Surrogate-model predictions for known or invented materials.

When MgPdCu in P4/nmm is calculated with ML-DFT (r2SCAN), the bare plasma frequency ωpl is 6.62 eV.
When ruthenium dissolved at low concentration in Ni in Fm-3m is calculated with ML-DFT (r2SCAN), the heat of solution with respect to the pure elemental solute is 0.54 eV.
When rock-salt KH is calculated with ML-DFT (r2SCAN), the estimated Eg is 3.88 eV.
When amorphous 69.7ZnO-11.4In2O3-16HfO2-2.9Al2O3 (mol%) is calculated with ML-DFT (r2SCAN) (remark: a learned potential made the glass), the static dielectric constant ε0 is 14.7.